Estimated by a model fitted to DFT

a film of tetragonal Ta2Si (101) on face-centered cubic Ni (100) was studied in surrogate r²SCAN+rVV10, where its work of separation per unit area equals 4.66 J/m^2.
Im-3m Ta(110) on P4mm PbTiO3(210) was studied in surrogate r²SCAN+rVV10 (remark: this method failed a lab check: work of separation), where its work of separation per unit area equals 2.75 J/m^2.
a film of fcc Cu (111) on cubic Nb3Sn (111) was studied in surrogate r²SCAN+rVV10, where its work of separation per unit area equals 3.21 J/m^2.
Within surrogate r²SCAN+rVV10, R-3m Bi3Se4(0001) on Pmn21 Cu3PSe4(010) (remark: this method failed a lab check: work of separation) is found to have a work of separation per unit area of 0.26 J/m^2.
a film of hexagonal TaB2 (10-11) on thortveitite-type In2Si2O7 (010) was studied in surrogate r²SCAN+rVV10 (remark: this method failed a lab check: work of separation), where its work of separation per unit area equals 1.4 J/m^2.
Within surrogate r²SCAN+rVV10, a film of hexagonal BaNiO3 (10-10) on β-K2SO4 (100) is found to have a work of separation per unit area of 0.66 J/m^2.
Within surrogate r²SCAN+rVV10, a film of orthorhombic CaCl2 (110) on orthorhombic Sr2Nb2O7 (010) is found to have a work of separation per unit area of 0.32 J/m^2.
Within surrogate r²SCAN+rVV10, a film of orthorhombic IrGe (001) on spinel Co3O4 (100) (remark: this method failed a lab check: work of separation) is found to have a work of separation per unit area of 2.68 J/m^2.
I4/mcm W2B(001) on Cmcm Sr3Sn2O7(100) was studied in surrogate r²SCAN+rVV10 (remark: this method failed a lab check: work of separation), where its work of separation per unit area equals 1.66 J/m^2.
the Ti-terminated 211 MAX-structured Ti2AlC (0001)–CuAu (101) interface was studied in surrogate r²SCAN+rVV10 (remark: this method has passed no lab check, and failed one on pairs that react), where its interface separation energy equals 4.03 J/m^2.
a film of hexagonal TiB2 (10-11) on L21 Co2FeSi (100) was studied in surrogate r²SCAN+rVV10, where its work of separation per unit area equals 4.38 J/m^2.
Within surrogate r²SCAN+rVV10, a film of trigonal GeO2 (10-10) on cubic GaP (110) is found to have a work of separation per unit area of 1.36 J/m^2.
a film of orthorhombic Pt2Ge3 (100) on orthorhombic RuSb2 (110) was studied in surrogate r²SCAN+rVV10 (remark: this method failed a lab check: work of separation), where its work of separation per unit area equals 1.63 J/m^2.
a film of triclinic Nb2Se9 (001) on hexagonal InN (11-20) was studied in surrogate r²SCAN+rVV10, where its work of separation per unit area equals 0.64 J/m^2.
a film of rhombohedral TlErS2 (0001) on hexagonal ZnS (0001)A [4H polytype] was studied in surrogate r²SCAN+rVV10, where its work of separation per unit area equals 0.39 J/m^2.
Pbam Bi2Al4O9(010) on Pnma Sb2Se3(100) was studied in surrogate r²SCAN+rVV10, where its work of separation per unit area equals 0.22 J/m^2.